Predictions of a model fitted to DFT for materials that may not exist (not first-principles results):

Q: What does ML-HSE06 give for a-Te0.46Ge0.18Al0.14Ga0.12Se0.1 (remark: a learned potential made the glass)?
A: The predicted band gap excluding tail states is 1.7 eV.

Q: What does ML-r2SCAN with HSE06 band edges give for La on Er's site in ErPO4 [I41/amd] (in the growth that favours it most) (remark: further charges may be stable)?
A: The energy of defect formation with the Fermi level at the gap centre is 0.6 eV.

Q: What does ML-r2SCAN+rVV10 give for the S_O–O_S double antisite in C16H13ClO3S [P-1] (charge: 0)?
A: The E_f (close antisite pair) is 0.9 eV.

Q: What does ML-r2SCAN+U and HSE06 give for ZnNi2F6 [P42/mnm]?
A: The static dielectric constant κ is 5.6.

Q: What does ML-r2SCAN+rVV10 with HSE06 band edges give for Imm2 Cu2GeTe3(010) on Fm-3m AgCl(100) (remark: this method failed a lab check)?
A: The n-SBH is 1.2 eV.

Task: estimate the ML-r2SCAN with HSE06 band edges result for RhO2 on GaSb(001) (remark: this method failed a lab check).
Answer: n-SBH 0.7 eV

Q: What does ML-r2SCAN+rVV10 give for NbRuSb(110) with a Nb3Pt(100) overlayer (remark: this method failed a lab check)?
A: The ideal work of separation is 3.9 J/m2.

Task: estimate the ML-r2SCAN+rVV10 with HSE06 band edges result for Pnma PdGe(101) on Pnnm PtO2(110) (remark: this method failed a lab check).
Answer: n-SBH 0.9 eV

Task: estimate the ML-r²SCAN result for a hafnium dihydride contact on aluminum nitride (10-10).
Answer: interface energy per unit area 2.1 J/m2

Task: estimate the ML-r²SCAN result for LaCu2Ga2 [P4/nmm].
Answer: predicted VBM–CBM gap 0.0 eV

Q: What does ML-r2SCAN with HSE06's shift give for amorphous Hf58Pb42 oxide (remark: a learned potential made the glass; this method failed a lab check)?
A: The predicted E_g (Tauc) is 3.4 eV.

Q: What does ML-r²SCAN give for a (131) slab of Ca9Ga7Ge7As4 [Amm2]?
A: The surface energy σ is 0.7 J/m2.

Q: What does ML-r²SCAN give for amorphous Si74Mg14Sc12 oxide (remark: a learned potential made the glass)?
A: The formation energy per atom is -3.0 eV per atom.

Q: What does ML-r2SCAN+rVV10 give for Hf3Al3C5(0001) with an osmium(0001) overlayer (remark: this method failed a lab check)?
A: The ideal work of separation is 4.2 J/m2.

Task: estimate the ML-r2SCAN+rVV10 result for In2GeSe5 [P2_1/c].
Answer: effective mass of holes 1.7 m0

Q: What does ML-r²SCAN give for Hf2GeN4 [Pnma]?
A: The predicted VBM–CBM gap is 2.0 eV.

Q: What does ML-r2SCAN+rVV10 with HSE06 band edges give for magnesium selenide (100) on top of lead sulfide (110)?
A: The VBM of the film relative to the substrate is -0.6 eV.

Q: What does ML-r²SCAN give for Sc2Mg3Al [Cmmm]?
A: The intrinsic resistivity at 300 K is 23 micro-ohm cm.

Task: estimate the ML-r2SCAN with HSE06's shift result for a-Co0.59S0.38P0.03 (remark: a learned potential made the glass; this method failed a lab check).
Answer: predicted E_g (Tauc) 2.7 eV

Q: What does an ML model of a learned potential give for amorphous Ge24Pd17S38Se21?
A: The mass per unit volume is 3.5 g cm⁻³.

Q: What does ML-r2SCAN+rVV10 give for the iridium ditelluride/single-layer zirconium trisulfide junction?
A: The work of separation without relaxation is 0.3 J/m2.

Q: What does ML-r²SCAN give for MgCr2O7 [Pa-3]?
A: The predicted VBM–CBM gap is 2.8 eV.

Q: What does ML-r2SCAN+rVV10 give for RaY2O2 [I4/mmm]?
A: The B_0 is 33 GPa.

Task: estimate the ML-r2SCAN+D3 result for amorphous Ge24In16S52Se8 (remark: a learned potential made the glass).
Answer: formation energy per atom -0.4 eV per atom

Task: estimate the ML-r2SCAN+rVV10 result for AcCl3 [P6_3/m].
Answer: electron band mass 0.9 m0

Q: What does ML-r2SCAN with HSE06 band edges give for a nickel disilicide contact on SiGe(110) (remark: this method failed a lab check)?
A: The n-SBH is 0.7 eV.

Q: What does ML-r2SCAN and HSE06 give for BaCu3SbO5 [P2/m]?
A: The static dielectric constant κ is 11.

Task: estimate the ML-r²SCAN result for La4GeN2 [P4bm].
Answer: B_0 74 GPa

Q: What does ML-r²SCAN give for Ho on InGaP2(110)?
A: The interface energy per unit area is -3.6 J/m2.

Q: What does ML-r²SCAN give for AgHg2ScSe4 [I-42m]?
A: The direction-averaged phonon thermal conductivity of the isotopically pure crystal at room temperature from the Boltzmann transport equation with r2SCAN is 0.4 W/m·K.

Q: What does ML-r2SCAN+rVV10 give for a (0001) slab of Mg2Al2Si6C7O3 [P-3m1]?
A: The surface energy σ is 2.4 J/m2.

Task: estimate the ML-r²SCAN result for the (211) surface of LaYMo2N6 [P42/mnm].
Answer: surface energy σ 1.0 J/m2